Machine-learning estimates, not calculations

[ML-predicted r2SCAN+rVV10] film of orthorhombic Nb2C (201) on NaCl-type ThGe (100): work of separation per unit area = 2.99 J/m2
[ML-predicted r2SCAN+rVV10] film of δ-NbN (100) on tetragonal Pd4S (001): work of separation per unit area = 2.84 J/m2